Estimated by a model fitted to DFT

- P63/mmc Tc(10-11) on P63mc KSnAs(10-10): ML-predicted r²SCAN+rVV10 (remark: this method failed a lab check: work of separation) work of interfacial separation 2.18 J m⁻²
- α-Al(111) deposited on rhombohedral InF3(10-14): ML-predicted r²SCAN+rVV10 (remark: this method failed a lab check: work of separation) work of interfacial separation 1.58 J m⁻²